{"compound": "MoCrV(PO4)2F2", "space_group": "P-1, #2", "method": "ML-r2SCAN+U", "estimated bandgap energy [eV]": 1.3}